Surrogate-model predictions

At the ML-predicted HSE06 level, the Cr interstitial neighboring Mn on the Hf site in monoclinic HfO₂ (remark: shallow levels aren't counted) shows a (1-/2-) CTL above the VBM of 4.43 eV.